compound  method  remark  density (d) [g/cm^3]
a-Si$_{0.47}$Y$_{0.38}$Al$_{0.15}$O$_{1.08}$N$_{0.44}$  ML-r2SCAN+rVV10  a learned potential made the glass  3.85
a-HfO$_{2}$-ZrO$_{2}$-Ta$_{2}$O$_{5}$ (molar ratio 80.4:13.8:5.8)  ML-r2SCAN+rVV10  a learned potential made the glass  8.87
amorphous Fe$_{69}$B$_{25}$Ga$_{6}$ alloy  ML-r²SCAN  a learned potential made the glass  7.29
a-Nb$_{2}$O$_{5}$-MgO-Al$_{2}$O$_{3}$-Ga$_{2}$O$_{3}$ (molar ratio 35.9:43.8:10.9:9.4)  ML-r2SCAN+rVV10  a learned potential made the glass  4.29
a-Se$_{82}$Sb$_{10}$Te$_{8}$  ML-r2SCAN+rVV10  a learned potential made the glass  4.64
amorphous Zr40La34Ba26 oxide  ML-r2SCAN+rVV10  a learned potential made the glass  5.61
a-TeO$_{2}$-PbO-ZnO-La$_{2}$O$_{3}$ (molar ratio 47.4:30.5:16.8:5.3)  ML-r2SCAN+rVV10  a learned potential made the glass  6.46
amorphous Hf52Sc48 oxynitride with 45% N  ML-r2SCAN+rVV10  a learned potential made the glass  7.26
a-As$_{41}$Ga$_{30}$Se$_{29}$  ML-r2SCAN+rVV10  a learned potential made the glass  4.88
a-TeO$_{2}$-GeO$_{2}$-La$_{2}$O$_{3}$-Nb$_{2}$O$_{5}$ (molar ratio 74.7:20:2.6:2.6)  ML-r2SCAN+rVV10  a learned potential made the glass  5.34
amorphous Sb21Se58S21  ML-r2SCAN+rVV10  a learned potential made the glass  4.39
a-TiO$_{2}$-Y$_{2}$O$_{3}$ (molar ratio 83:17)  ML-r2SCAN+rVV10  a learned potential made the glass  4.37